Formula & Symmetry & System & Functional & Remark & Result \\
\hline
NaCl(100) deposited on Sr$_{3}$Zr$_{2}$O$_{7}$(001) [I4/mmm], coincidence cell 2 & - & - & ML-r2SCAN+rVV10 with HSE06 band edges & - & band offset VBM(film) − VBM(substrate) -1.50 eV \\
BaBiO$_{3}$(001) deposited on SrS$_{2}$(001) & - & - & ML-r2SCAN+rVV10 with HSE06 band edges & - & band offset VBM(film) − VBM(substrate) 0.26 eV \\
LuBO3 & C2/m & (010) surface & ML-r²SCAN & - & ionisation energy 5.91 eV \\
monoclinic AuIrNiO$_{6}$SbTi$_{6}$ & Cm & (2 0 $\bar{1}$) surface & ML-r²SCAN & - & E$_{surf}$ 1.01 J/m^2 \\
monolayer α-In2Se3 (tetrahedral In down) on TiS2 & - & - & ML-r2SCAN+rVV10 & - & work of separation without relaxation 0.24 J/m^2 \\
La2OBr3 & C2/m & (010) surface & ML-r²SCAN & - & ionisation energy 3.49 eV \\
monoclinic As$_{3}$Mg$_{2}$PSi$_{2}$ & C2 & Sb$_\text{Si}$ & ML-r2SCAN with HSE06 band edges & further charges may be stable & (1+/0) charge transition level above the VBM 1.49 eV \\
scheelite F$_{4}$LiLu & - & temperature: 300 K & ML-r²SCAN & - & isotope-pure lattice thermal conductivity (LTC) 5.4 W/(m K) \\